Properties predicted by machine learning

[ML-r²SCAN] Ni16Zr6Si7 G-phase: average speed of sound = 4.2 km/s
[ML-r²SCAN] CuZrNbMg (space group #99): reflectance at 450 nm = 56 %
[ML-r²SCAN] Ni3Hf2Si4 (space group #64): single-crystal elastic constant C13 = 123 GPa
[ML-r²SCAN+rVV10] PbSnO2 (space group Pm): cohesion energy = 4.4 eV/atom
[ML-r²SCAN+rVV10] AlCuSiTe4 (space group #7): estimated band gap volume deformation potential = 2.6 eV
[ML-r²SCAN+rVV10] SeMgS2 (space group P213): transverse acoustic velocity = 2.6 km/s
[ML-r²SCAN] Ni2CuRu (space group #225): Poisson ratio (ν) = 0.34
[ML-r²SCAN] Th6MoAs12Ir17Pd (space group #3): μ_0M_s = 0.02 T
[ML-r²SCAN] Sr2AgBiO6 (space group P21/c): transverse acoustic velocity = 2.3 km/s
[ML-r²SCAN+rVV10] BeZn7Te8 (space group F-43m): θ_D (from mean phonon frequency) = 285 K
[ML-r²SCAN+rVV10 shifted to the HSE06 gap] Cr4SeS3 (space group Pmn21): Δn(λ → ∞) = 0.25
[ML-r²SCAN+rVV10] CuRb2PS4 (space group #57): E-modulus = 29 GPa
[ML-r²SCAN+rVV10 and r²SCAN] ZnBe3K4As4 (space group #65): frequency ω of the strongest infrared-active mode = 503 cm^-1
[ML-r²SCAN with spin–orbit coupling] EuRb2Br4 (space group #55): conduction band spin splitting parameter α_c = 0.000 eV Å
[ML-r²SCAN+rVV10] C14H19AtO2 (space group #2): estimated E_g^dir (with SOC) = 3.1 eV
[ML-r²SCAN+rVV10 shifted to the HSE06 gap] C11H15N3OS (space group #2): V_d = 22